This document contains no calculations or measurements, only machine-learned estimates of what each named method would give. Some random noise has been added.

Note that the ML-r2SCAN+rVV10 relaxed work of separation (cost per unit area of detaching the film, with the impurity on the more favourable face) for SrO-ended cubic perovskite-structured SrTiO3 (001) covered first with 4.4e14 sulfur atoms per square centimetre and then with Au (111) (remark: this method failed a lab check: a work of adhesion's change between two substrates) is about 0.8 J/m2.
Result for NiAl (110) in contact with ζ-Fe2N-structured Mo2C (111) across an interface containing boron at an areal density of 4.1 nm^-2 (remark: not checked against measurements), ML-DFT (r2SCAN) level, relaxed work of separation (cost per unit area of detaching the film, with the impurity on the more favourable face): 2.8 J/m2.
With the ML-r2SCAN+rVV10 functional, the relaxed work of separation (cost per unit area of detaching the film, with the impurity on the more favourable face) for the interface between W (110) and rock salt-structured ZrN (001) containing 6.0 atoms of sulfur per square nanometre (remark: this method has passed no lab check, and failed one on pairs that react) works out to 1.57 J/m2.
Note on an overlayer of Mo (110) on rhombohedral perovskite-structured LaAlO3 (10-10) with sulfur impurities at 7.9e14 cm⁻² at the buried interface (remark: not checked against measurements): relaxed film-substrate work of separation with ML-DFT (r2SCAN) is about 0.2 J/m2.
The short answer is that the ML-DFT (r2SCAN) work of separation after relaxation for HfO2 (001) (baddeleyite type) covered first with 5.7 atoms of sulfur per square nanometre and then with Ni (001) (remark: not checked against measurements) is 0.1 J/m2.
ML-DFT (r2SCAN) relaxed separation work for rutile-structured SnO2 (101) coated with CuAu (101), with a sheet density of 4.4e14 hydrogen atoms per cm² at the boundary (remark: not checked against measurements): 0.54 J/m2.
Going by ML-DFT (r2SCAN), the relaxed interfacial work of separation for Cu (001) deposited over 4.2 atoms of carbon per square nanometre on rock salt-structured VN (110) (remark: not checked against measurements) should be 1.91 J/m2.
Going by ML-r2SCAN+rVV10, the work of separation after relaxation for Cu (111) deposited over 8.0e14 fluorine atoms per square centimetre on MnP-structured NiGe (210) (remark: this method has passed no lab check, and failed one on pairs that react) should be about 1.4 J/m2.
The ML-DFT (r2SCAN) functional places the interfacial work of separation for the W (110)/rock salt-structured ZrN (001) boundary decorated with 6.0 carbon atoms per square nanometre (remark: not checked against measurements) at about 2.80 J/m2.
The value we adopt for the ML-DFT (r2SCAN) relaxed separation work of the In (101)/Hf-ended orthorhombic perovskite-structured SrHfO3 (101) interface after the addition of 8.3e14 titanium atoms per square centimetre (remark: not checked against measurements) is 1.1 J/m2.
As for Au (001)/O-ended delafossite-structured PtCoO2 (0001) with a sheet density of 1.3e15 carbon atoms per cm² between film and substrate (remark: this method has passed no lab check, and failed one on pairs that react), the work of separation with ML-r2SCAN+rVV10 comes out at about 1.49 J/m2.
Modelling the interface between Cu (111) and rutile-structured RuO2 (100) containing manganese at a dose of 3.6e14 cm^-2 (remark: this method has passed no lab check, and failed one on pairs that react) with ML-r2SCAN+rVV10, one finds that the impurity-modified work of separation is about 1.7 J/m2.
Note on In (101)/lithium niobate-structured LiNbO3 (11-20) with 12.8 atoms/nm² of chlorine between film and substrate (remark: not checked against measurements): work of separation after relaxation with ML-DFT (r2SCAN) is 0.0 J/m2.
For an overlayer of Sr (111) on W-ended tungsten carbide-structured WC (0001) with titanium at 8.5 atoms per nm² at the buried interface (remark: not checked against measurements), the relaxed separation work expected from ML-DFT (r2SCAN) is about 1.5 J/m2.
According to ML-r2SCAN+rVV10, the film-substrate work of separation (including relaxation, with the impurity remaining on the surface where it is more stable) for the interface between Mo (110) and N-ended ε-Fe2N-structured Ta2N (11-21) containing 6.9e14 atoms/cm² of hydrogen (remark: this method has passed no lab check, and failed one on pairs that react) equals about 2.8 J/m2.
ML-r2SCAN+rVV10 predicts the relaxed separation work (lower of the values for leaving the impurity on the film or on the substrate) for Ru (0001)/γ-LiAlO2-structured LiAlO2 (100) with an amount of chlorine equivalent to 1/2 ML between film and substrate (remark: this method failed a lab check: a work of adhesion's change between two substrates) to be 0.6 J/m2.
